# ML estimates for known or invented materials (not first-principles results)

1. Ba2MnZrTe5 (space group P-1): ML-r2SCAN+rVV10 shear modulus 16 GPa
2. KLiSn2N2 (space group Pmn21), (110) surface: ML-r2SCAN+rVV10 ionisation energy 3.1 eV
3. V3Si2 (space group P4/mbm): ML-r2SCAN room-temperature resistivity 66 μΩ-cm
4. a-Si33.5Mg1.4O58.6N6.5: ML-HSE06 (remark: a learned potential made the glass) predicted electronic band gap taking tail states into account 5.2 eV
5. Sr2BN2F (space group Pnma): ML-HSE06+D3 predicted E_gap 3.9 eV
6. Rh20Al3Ir8 (space group P4/mmm): ML-r2SCAN B_0 288 GPa
7. Y5InN6 (space group C2/m), In and Y on each other's sites, charge: 0: ML-r2SCAN swap energy ΔE_swap for two nearby atoms 0.9 eV
8. Sr3Rh4Mn13 (space group Pm-3n), neutral point defect V_{Sr}, under strontium-rich conditions: ML-r2SCAN defect formation energy 1.9 eV
9. InAlTe (space group P21/m), (110)-oriented surface: ML-r2SCAN surface energy σ 0.2 J/m^2
10. CuScS2 (space group P3m1), Nb on S's site: ML-HSE06 (remark: further charges may be stable) ε(0/1+) − E_v 0.7 eV
11. PdS2 monolayer in contact with TiC (100): ML-r2SCAN+rVV10 with HSE06 band edges (remark: this method failed a lab check) n-SBH 0.6 eV
12. cadmium diphosphide (space group P43212), point defect Ge_{P}: an ML model of the study of a defect (r2SCAN, against HSE06's band edges) (remark: further charges may be stable) E_f(defect) at E_F = (E_V + E_C)/2 for the most favorable chemical potentials 0.8 eV
13. Fe6Sn2Ba (space group P4/mmm): ML-r2SCAN B_0 71 GPa
14. interface of Si0.875Sn0.125 with AlAs0.125P0.4375Sb0.4375 (substrate: Si0.75Ge0.25(110)): ML-HSE06 with spin–orbit coupling (remark: this method failed a lab check) valence band discontinuity ΔE_v (positive if higher in Si0.875Sn0.125) 0.0 eV
15. SmGa (space group Cmcm), (110)-oriented surface: ML-RPBE DFT (RPBE) adsorption energy for O* -2.0 eV
16. Nd4SiSe3 (space group Pm-3m): ML-r2SCAN (remark: 4f levels left out) predicted E_gap 0.0 eV
17. Zr2TiNi5Si2 (space group P4/mbm): ML-r2SCAN intraband plasma frequency 2.8 eV
18. AlInAs2 (112) (P-4m2) [zincblende (110)] with a LiTa3O8 (110) (C2/c) overlayer, lattice match 3: ML-r2SCAN+rVV10 with HSE06 band edges valence band discontinuity ΔE_v (positive if higher in LiTa3O8) -4.0 eV
19. MnAuZn6 (space group P4/mmm): ML-r2SCAN predicted E_gap 0.0 eV
20. IrPdAg2 (space group P21/m): ML-r2SCAN formation energy from the elements 0.1 eV per atom
21. GdVO4 (100) (I41/amd) with a ZnSiN2 (100) (Pna21) overlayer: ML-r2SCAN+rVV10 with HSE06 band edges (remark: 4f levels left out) valence band discontinuity ΔE_v (positive if higher in ZnSiN2) 1.8 eV
22. W (111) (Im-3m) on top of Bi2GeTe4 (0001) (R-3m): ML-r2SCAN+rVV10 with HSE06 band edges (remark: this method failed a lab check) n-SBH -0.3 eV
23. R-3c AlF3(0001) on R-3m Bi2Te3(0001): ML-r2SCAN+rVV10 (remark: this method failed a lab check) work of interfacial separation 0.1 J/m^2
24. Ra3Mg6Te2Pt3Rh (space group R-3), (14-50)-oriented surface: ML-r2SCAN surface energy σ 0.6 J/m^2